Predictions of a model fitted to DFT for known or invented materials

Within ML-r2SCAN+rVV10, Pd(001) on Ni2Si(100) (Co2Si structure) is found to have an equilibrium interfacial distance d0 of 1.46 Å. Within ML-r2SCAN+rVV10, the interface between Sc(0001) and rhombohedral trifluoride-type AlF3(11−20) is found to have an equilibrium interfacial distance d0 of 1.31 Å. Within ML-r2SCAN+rVV10, the interface between Mo(110) and FeB-type HfSi(111) is found to have an equilibrium interfacial distance d0 of 1.61 Å. the interface between Sb(0001) and Sr-terminated orthorhombic perovskite-type SrHfO3(101) was studied in ML-r2SCAN+rVV10, where its equilibrium interfacial distance d0 equals 3.11 Å.